Surrogate-model predictions

PdTe2(0001) on a TmAu(100) substrate by estimated r2SCAN+rVV10 → work of separation W_sep 2.55 J/m²
Pm-3m TiIr3(100) on Fm-3m Al(100) by estimated r2SCAN+rVV10 → work of separation W_sep 6.61 J/m²
RuGa2(111) on a DyCl3(001) substrate by estimated r2SCAN+rVV10 → work of separation W_sep 0.48 J/m²
LiRhO2(10-14) on a Cu2CdSiTe4(001) substrate by estimated r2SCAN+rVV10 → work of separation W_sep 0.91 J/m²
Ni3Se2(10-11) on an AlTaO4(010) substrate by estimated r2SCAN+rVV10 (remark: this method failed a lab check: work of separation) → work of separation W_sep 0.49 J/m²
Co2B(101) on a TiSi(210) substrate by estimated r2SCAN+rVV10 → work of separation W_sep 3.84 J/m²
NbSi2(10-10) on an Ag2GeS3(100) substrate by estimated r2SCAN+rVV10 (remark: this method failed a lab check: work of separation) → work of separation W_sep 1.6 J/m²
YZn(100) on a NiSi2(110) substrate by estimated r2SCAN+rVV10 → work of separation W_sep 2.99 J/m²